Machine-learning estimates, not calculations

Q: What does estimated r2SCAN+rVV10 give for AgMg(110) on top of MgCO3(10−14) (calcite structure) (remark: this method failed a lab check: a work of adhesion's change between two substrates)?
A: The interfacial cleavage energy is 0.53 J m-2.

Q: What does estimated r2SCAN+rVV10 give for cubic Ag2O(110) with a tetragonal CuGaTe2(110) overlayer?
A: The work of separation (WoS) is 0.88 J m-2.

Q: What does estimated r2SCAN+rVV10 give for tetragonal AgAlSe2(101) with an orthorhombic Ba3P4(110) overlayer?
A: The work of separation (WoS) is 0.87 J m-2.

Q: What does estimated r2SCAN+rVV10 give for Pd(111) on top of B-terminated AlB2(0001) (aluminium diboride structure) (remark: this method has passed no lab check, and failed one on pairs that react)?
A: The interfacial cleavage energy is 3.45 J m-2.

Task: estimate the estimated r2SCAN+rVV10 result for CuPd(110) on TaN(110) (rock salt structure) (remark: this method has passed no lab check, and failed one on pairs that react).
Answer: interfacial cleavage energy 3.8 J m-2

Q: What does estimated r2SCAN+rVV10 give for D03 Fe3Si(100) with a fluorite-type PrH2(110) overlayer?
A: The work of separation (WoS) is 2.5 J m-2.

Task: estimate the estimated r2SCAN+rVV10 result for cubic SnTe(110) with a tetragonal CoPt(100) overlayer (remark: this method failed a lab check: work of separation).
Answer: work of separation (WoS) 2.17 J m-2

Q: What does estimated r2SCAN+rVV10 give for cubic TiRu(111) with a B2 TiTc(111) overlayer?
A: The work of separation (WoS) is 6.86 J m-2.

Task: estimate the estimated r2SCAN+rVV10 result for R-3m Bi(0001) on P42/mnm RuO2(101).
Answer: work of separation (WoS) 0.67 J m-2

Task: estimate the estimated r2SCAN+rVV10 result for paraelectric BaAl2O4(0001) with a hexagonal TaSi2(10-11) overlayer (remark: this method failed a lab check: work of separation).
Answer: work of separation (WoS) 1.29 J m-2

Q: What does estimated r2SCAN+rVV10 give for CsCl-type NdCd(110) with a cubic Fe4N(100) overlayer?
A: The work of separation (WoS) is 2.97 J m-2.

Q: What does estimated r2SCAN+rVV10 give for cubic MgAg(100) with a hexagonal Hf(10-10) overlayer?
A: The work of separation (WoS) is 2.78 J m-2.